Calculated results with some random noise added

When Si occupying one Zr site and the Hf_Zr substitutional defect on neighbouring sites in m-ZrO2 is calculated with approximate HSE06, the transition level above valence band (+1/0) is 0.4 eV.
We ran approximate HSE06 on Ag on Cd's site next to As on Te's site in zinc-blende CdTe and found that its binding energy when E_F lies at mid-gap is -0.47 eV.
We ran approximate r2SCAN on S migration by the vacancy mechanism in Ga2O3 (C2/m) (β-phase, on O's site, paired with a vacancy of O, charge 0) and found that its energy barrier for diffusion (excluding formation) (along [0 1 0]) is 3.51 eV.
We ran approximate HSE06 on C substituting for Ga and the V_N defect side by side in wurtzite GaN (P63mc) (remark: C_Ga–v_N can rearrange into a lower defect; at or just beyond a band edge in HSE06) and found that its 0/-1 level relative to the VBM is 3.44 eV.